Surrogate-model predictions

Within ML-estimated HSE06, the first-neighbour pair formed by Sr substituting for Ti and Mg substituting for Ti in rutile TiO2 is found to have a binding energy (attraction positive) for Mg_Ti(-2) + Sr_Ti(-2) → Mg_Ti–Sr_Ti(-4) of -0.21 eV.
A complex of O replacing a P atom and an extra, interstitial Mn atom in ZB InP was studied in surrogate HSE06, where its binding energy (positive if they attract) (Fermi level at mid-gap) equals 0.2 eV.